Values estimated by a neural network for known or invented materials (not calculations):

compound  functional  remark  estimated Tauc gap energy ET [eV]
amorphous Ta55Zn31Zr14 oxide  ML-r²SCAN with HSE06's shift  a learned potential made the glass; this method failed a lab check  4.76